Estimated by a model fitted to DFT

- P-6m2 NbN(10-10) on Fd-3m PrMg2(111): ML-estimated r²SCAN+rVV10 work of separation 2.63 J/m²
- HfGe₂(010)/AuSn(101̄0) interface: ML-estimated r²SCAN+rVV10 work of separation 1.65 J/m²
- P63/mmc Ti3Al(10-10) on Fm-3m Au(111): ML-estimated r²SCAN+rVV10 work of separation 3.73 J/m²
- HfSe₂(0001)/MgAl₂Se₄(0001) interface: ML-estimated r²SCAN+rVV10 work of separation 0.26 J/m²